Properties predicted by machine learning (not simulated directly).

| formula | space group | case | method | remark | result |
|---|---|---|---|---|---|
| HfIr$_3$ on a CdS(0001) substrate | - | - | ML-r²SCAN | - | interface energy 0.54 J/m² |
| amorphous Ti$_{0.57}$Nb$_{0.32}$Al$_{0.11}$O$_{2.1}$ | - | - | ML-r2SCAN+rVV10 | a learned potential made the glass | density 4.10 g/cm³ |
| Cs$_2$Te$_5$(11$\bar{2}$1) surface | P$\bar{6}$, No. 174 | from the bulk band edges | ML-HSE06 | - | ionization potential 4.37 eV |
| PbTiO$_3$ | Pbam, No. 55 | lead vacancy hopping, ion charge: 2, path: the easiest | ML-HSE06 on a learned potential's paths | - | migration barrier 2.58 eV |